Calculated results with some random noise added

alpha-Al2O3, Al monovacancy directly beside the Ga-on-Al substitution; approximate HSE06 (remark: Ga_Al–v_Al(+1) can rearrange into a lower defect; Ga_Al–v_Al can rearrange into a lower defect); transition level for +1/0 relative to the VBM: 1.08 eV
cubic Sc2O3, complex of N replacing an O atom and a vacancy on the O site; approximate HSE06; ε(+4/+2) referenced to the valence band edge: 1.29 eV
monoclinic ZrO2, nearest-neighbour configuration of a single O vacancy and the Mg-on-Zr substitution; approximate HSE06; transition level above valence band (0/-1): 4.56 eV
4H-SiC (P63mc), Be on Si's site next to Sc on Si's site; approximate HSE06 (remark: Be_Si–Sc_Si can rearrange into a lower defect); thermodynamic charge transition level (-2/-3) from the valence band: 1.77 eV
HfO2 (Pca21), Zr_Hf substitution; approximate HSE06; E(0/-1) − E_VBM: 4.78 eV
zircon, ZrSiO4, P on Si's site next to a vacancy of Si; approximate HSE06 (remark: P_Si–v_Si(+1) can rearrange into a lower defect; the host may rearrange around P_Si–v_Si(+1); P_Si–v_Si can rearrange into a lower defect); energy of the +1/0 transition above the valence band top: 1.58 eV
β-Ga2O3, N replacing an O atom beside substitutional C on the O sublattice; approximate HSE06; ε(+1/-1) − E_V: 2.58 eV
bixbyite Y2O3, complex of the Si_Y substitutional defect and the O_i defect at nearest-neighbour separation; approximate HSE06 (remark: the host may rearrange around Si_Y–O_i(+3)); ε(+3/+1) referenced to the valence band edge: 0.84 eV
Hf0.5Zr0.5O2 in hafnia's polar orthorhombic form, with Hf and Zr in alternate (001) planes, substitutional aluminum on the zirconium sublattice next to a hydrogen atom at an interstitial site; approximate HSE06; thermodynamic charge transition level (+1/0) from the valence band: 0.4 eV
B1 MgO, Li_Mg-Na_Mg pair; approximate HSE06; ε(0/-1) above the valence band maximum: 0.64 eV
crystalline InGaZnO4, with Ga and Zn ordered in rows, nearest-neighbour pair of one Sn atom in place of a host Ga atom and F on the O sublattice; approximate HSE06; +2/0 level, VBM-referenced: 2.25 eV
α-quartz SiO2, nearest-neighbor pair of Sn substituting for Si and a N_O substitution; approximate HSE06 (remark: the host may rearrange around N_O–Sn_Si(+2)); transition level above valence band (+2/+1): 1.03 eV
tetragonal rutile SnO2, complex of In at a Sn site and a Zn atom occupying a Sn site; approximate HSE06; -2/-3 level relative to the VBM: 1.86 eV
α-quartz GeO2, nearest-neighbour configuration of N at a site normally held by O and F on the O sublattice; approximate HSE06 (remark: F_O–N_O(+1) has rearranged away from the named sites; F_O–N_O(0) has rearranged away from the named sites); transition level for +1/0 relative to the VBM: 1.76 eV